{"formula": "VKB2PO6", "sg": "P1, #1", "xc": "ML-DFT (r2SCAN)", "remark": "without LO-TO splitting", "highest optical phonon frequency at Γ [1/cm]": 1441}